ML estimates for materials that may not exist (not calculations)

Al3Sn2RhLa3 (#189) / ML-r2SCAN meta-GGA / absorption cross section per unit volume of a small sphere in water from 400 to 700 nm 12 μm²/μm³
SnPd6Ba2Si (#12) / ML-r2SCAN meta-GGA / absorption cross section per unit volume of a small sphere in water from 400 to 700 nm 19 μm²/μm³
Sn12NiIn2Sc6 (#25) / ML-r2SCAN meta-GGA / absorption cross section per unit volume of a small sphere in water from 400 to 700 nm 13 μm²/μm³
Pt3Si2Ga (#65) / ML-r2SCAN meta-GGA / absorption cross section per unit volume of a small sphere in water from 400 to 700 nm 14 μm²/μm³
Ag3Cu2Sb3Te7S3 (#8) / ML-r2SCAN+rVV10 / absorption cross section per unit volume of a small sphere in water from 400 to 700 nm 12 μm²/μm³
Al2RhCoCa (#121) / ML-r2SCAN meta-GGA / absorption cross section per unit volume of a small sphere in water from 400 to 700 nm 22 μm²/μm³
Ti2RhIn (P4/mmm) / ML-r2SCAN meta-GGA / absorption cross section per unit volume of a small sphere in water from 400 to 700 nm 13 μm²/μm³
RhYTe3 (Pnma) / ML-r2SCAN meta-GGA / absorption cross section per unit volume of a small sphere in water from 400 to 700 nm 13 μm²/μm³